ML-r2SCAN with HSE06's shift gives amorphous 74.2HfO2–12.4B2O3–13.5TiO2 (mol%) (remark: a learned potential made the glass; this method failed a lab check) an estimated optical band gap (Tauc) of 4.3 eV.

ML-r2SCAN with HSE06's shift gives amorphous 56SrO–26ZrO2–18SiO2 (mol%) (remark: a learned potential made the glass; this method failed a lab check) an estimated optical band gap (Tauc) of 5.3 eV.

ML-r2SCAN with HSE06's shift predicts that amorphous 61.9La2O3–15Al2O3–23BaO (mol%) (remark: a learned potential made the glass; this method failed a lab check) has an estimated optical band gap (Tauc) of 4.9 eV.

ML-r2SCAN with HSE06's shift predicts that amorphous 49.3Al2O3–25.4SiO2–25.4ZrO2 (mol%) (remark: a learned potential made the glass; this method failed a lab check) has an estimated optical band gap (Tauc) of 5.6 eV.

ML-r2SCAN with HSE06's shift gives a-Al5Te64S31 (remark: a learned potential made the glass; this method failed a lab check) an estimated optical band gap (Tauc) of 0.6 eV.

ML-r2SCAN with HSE06's shift gives amorphous 56.2La2O3–43.8BaO (mol%) (remark: a learned potential made the glass; this method failed a lab check) an estimated optical band gap (Tauc) of 4.5 eV.

ML-r2SCAN with HSE06's shift gives a-La0.8Hf0.2O1.067N0.356 (remark: a learned potential made the glass; this method failed a lab check) an estimated optical band gap (Tauc) of 3.2 eV.

ML-r2SCAN with HSE06's shift gives a-Al0.38Si0.3Y0.2Zr0.12O1.041N0.446 (remark: a learned potential made the glass; this method failed a lab check) an estimated optical band gap (Tauc) of 4.2 eV.